# Predictions of a model fitted to DFT (not calculations)

Calculations on the In0.125Al0.375Ga0.5As0.125P0.875/GaP interface grown on GaAs(110) with ML-HSE06+SOC (remark: this method failed a lab check) yield a hole barrier from the first layer into the second of -0.19 eV.
With ML-DFT (r2SCAN), we obtain for Na8Si3GeP7 [#9] (for T = 300 K) an isotopically pure lattice thermal conductivity of 0.75 W/(m K).
Calculations on monolayer SnO on Pd(100) with ML-r²SCAN+rVV10 yield a unrelaxed work of separation of 2.52 J/m².
With ML-DFT (r2SCAN), we obtain for the (110) facet of HfZr2NiIr6 [#72] a work function of 4.45 eV.